Ni88P12 glass; ML-r2SCAN meta-GGA (remark: a learned potential made the glass); mass density 8.54 g/cm^3
amorphous As40Te35Ge17Se8; ML-r2SCAN+rVV10 (remark: a learned potential made the glass); mass density 5.09 g/cm^3
amorphous Nb2O5-CaO-GeO2 (19.5 mol% CaO and 17.9 mol% GeO2, balance Nb2O5); ML-r2SCAN+rVV10 (remark: a learned potential made the glass); mass density 4.18 g/cm^3
Cr50Fe23Co15Nb12 glass; ML-r2SCAN meta-GGA (remark: a learned potential made the glass); mass density 7.52 g/cm^3
amorphous C61Sr35Co4 oxynitride with 56% N; ML-r2SCAN+rVV10 (remark: a learned potential made the glass); mass density 3.94 g/cm^3
amorphous In2O3-SnO2-GeO2 (molar ratio 37:45.2:17.8); ML-r2SCAN+rVV10 (remark: a learned potential made the glass); mass density 6.50 g/cm^3
amorphous Zr43Ge42Co15 oxide; ML-r2SCAN+rVV10 (remark: a learned potential made the glass); mass density 4.90 g/cm^3
amorphous Se90Sb7Ge3; ML-r2SCAN+rVV10 (remark: a learned potential made the glass); mass density 4.38 g/cm^3
amorphous SiO2-Y2O3-B2O3 (molar ratio 71:19.4:9.7); ML-r2SCAN+rVV10 (remark: a learned potential made the glass); mass density 3.23 g/cm^3
amorphous Sb35Ag3S62; ML-r2SCAN+rVV10 (remark: a learned potential made the glass); mass density 4.04 g/cm^3
amorphous Si42B38Na20 oxide; ML-r2SCAN+rVV10 (remark: a learned potential made the glass); mass density 2.16 g/cm^3
amorphous Zr58Nb42 oxide; ML-r2SCAN+rVV10 (remark: a learned potential made the glass); mass density 5.12 g/cm^3
amorphous Si0.58Mg0.42O0.66N0.61; ML-r2SCAN+rVV10 (remark: a learned potential made the glass); mass density 2.87 g/cm^3
amorphous B2O3-SiO2 (molar ratio 57.5:42.5); ML-r2SCAN+rVV10 (remark: a learned potential made the glass); mass density 2.05 g/cm^3
amorphous ZrO2-SiO2-TiO2 (19 mol% SiO2 and 16 mol% TiO2, balance ZrO2); ML-r2SCAN+rVV10 (remark: a learned potential made the glass); mass density 4.65 g/cm^3
Mg74Ti26 glass; ML-r2SCAN meta-GGA (remark: a learned potential made the glass); mass density 2.47 g/cm^3
amorphous Sb56Zn22Ga22 oxide; ML-r2SCAN+rVV10 (remark: a learned potential made the glass); mass density 5.87 g/cm^3
amorphous Hf0.75Si0.25O1.61N0.26; ML-r2SCAN+rVV10 (remark: a learned potential made the glass); mass density 7.90 g/cm^3
amorphous SiLaON (26.6 at.% Si, 13.1 at.% La, 35 at.% O and 25.3 at.% N); ML-r2SCAN+rVV10 (remark: a learned potential made the glass); mass density 4.26 g/cm^3
amorphous Te42As33S21Se4; ML-r2SCAN+rVV10 (remark: a learned potential made the glass); mass density 4.74 g/cm^3
amorphous ZrO2-Y2O3-Al2O3-Ta2O5 (molar ratio 67.5:17.2:10.6:4.6); ML-r2SCAN+rVV10 (remark: a learned potential made the glass); mass density 5.39 g/cm^3
amorphous Hf0.81Al0.19O0.59N0.88; ML-r2SCAN+rVV10 (remark: a learned potential made the glass); mass density 9.18 g/cm^3
amorphous In0.37Ga0.35Zn0.28O1.36; ML-r2SCAN+rVV10 (remark: a learned potential made the glass); mass density 6.00 g/cm^3
amorphous Te43S35Sb16Ti6; ML-r2SCAN+rVV10 (remark: a learned potential made the glass); mass density 4.75 g/cm^3